# ML estimates for known or invented materials (not first-principles results)

When interstitial Ag (Ag(i)) diffusion in Ag2S2O5 [P1] (ion charge: 4, path: the easiest) is calculated with ML-HSE06 on a learned potential's paths, the migration barrier is 0.23 eV.

We ran ML-r²SCAN+rVV10 on Ge27Si27S23Te23 glass (remark: a learned potential made the glass) and found that its Young's modulus is 34.0 GPa.